Compound; Functional; Interface energy [J/m²]
SiGe(110) contacted by La₅Si₃; ML-DFT-r2SCAN; -0.19
AlGaSb₂(001) contacted by HfAl₃; ML-DFT-r2SCAN; 1.11
AlSb(001) contacted by RhSn₂; ML-DFT-r2SCAN; 0.58
MoNi4 on 6H-SiC(000-1); ML-DFT-r2SCAN; 1.24
c-BN(110) contacted by InBi; ML-DFT-r2SCAN; 3.45
F-terminated diamond(110) contacted by Hf₃Si₂; ML-DFT-r2SCAN; -3.31
ZnTe(110) contacted by HfOs; ML-DFT-r2SCAN; 1.05
c-BN(110) contacted by TaSi₂; ML-DFT-r2SCAN; 4.03
Si(110) contacted by Ni₂B; ML-DFT-r2SCAN; 0.29
AlGaN₂(0001̄) contacted by MgY; ML-DFT-r2SCAN; -0.75
GaAs(001) contacted by Hf; ML-DFT-r2SCAN; -0.71
Cd₂SeTe(001) contacted by LaB₆; ML-DFT-r2SCAN; 0.51
ZnO(0001) contacted by InP₃; ML-DFT-r2SCAN; 0.78
AlSb(110) contacted by Ti₂Cu₃; ML-DFT-r2SCAN; 0.35
Cd₂SeTe(001) contacted by HfGa₃; ML-DFT-r2SCAN; 0.64
AlAs(001) contacted by TiPt₃; ML-DFT-r2SCAN; 0.42
NbCr2 on 6H-SiC(000-1); ML-DFT-r2SCAN; 1.84
c-BN(001) contacted by V₃Pd; ML-DFT-r2SCAN; 3.14
Ga₂AsP(110) contacted by VZn₃; ML-DFT-r2SCAN; 0.97
c-BN(110) contacted by AuCu; ML-DFT-r2SCAN; 3.81
AlN(101̄0) contacted by ZrGa₂; ML-DFT-r2SCAN; 2.10
GaAs(001) contacted by Y₅Sn₃; ML-DFT-r2SCAN; -0.95
CdS(0001) contacted by NbH₂; ML-DFT-r2SCAN; 0.19
β-Ga₂O₃(001) contacted by ZrNi₂Si₂; ML-DFT-r2SCAN; 0.25